Machine-learning estimates for real and hypothetical materials (not simulated directly):

Calculations on Hg-doped Cu at 500 K with ML-r2SCAN yield a free energy change per solute atom on segregation from the bulk to grain boundaries of -0.54 eV.